Estimates, from a fitted model

Columns: ML-estimated highest Γ-point phonon frequency [wavenumbers]; ML-estimated atomic volume [Å^3]; ML-estimated α_L [10⁻⁶/K]; ML-estimated formation enthalpy [eV/atom]
VS4Ru | 440, 16.9, 12.1, -0.77
Zn2Na3O4 | 630, 13.0, 17.7, -1.7
MoMgCa2O6 | 800, 11.5, 11.7, -2.9
hexagonal NiCo6 (P6/mmm) | 290, 11.1, 12.0, -0.03
Mg1.79Ni0.21GeO4 | 830, 10.5, 9.1, -2.6
Cs0.9Ge0.1Te | 210, 46, 30.9, -1.0
BaB2Rh2C | 1100, 13.8, 8.4, -0.41
trigonal NaAgSn2N2 (P-31c) | 590, 18.3, 16.9, -0.02